Estimates for ideal, clean interfaces

{"compound": "tantalum tetratelluride (100)/praseodymium dihydride (110) junction", "method": "estimated r²SCAN+rVV10", "W_sep [J/m2]": 1.3}
{"compound": "CaIn2P2(0001)/SrGa2Te4(010) junction", "method": "estimated r²SCAN+rVV10", "W_sep [J/m2]": 0.8}